Surrogate-model predictions

| Compound | Functional | Work of interfacial separation [J/m^2] |
|---|---|---|
| tetragonal KrF2(101) on rhombohedral ZnPdF6(01-12) | ML-estimated r2SCAN+rVV10 | 0.3 |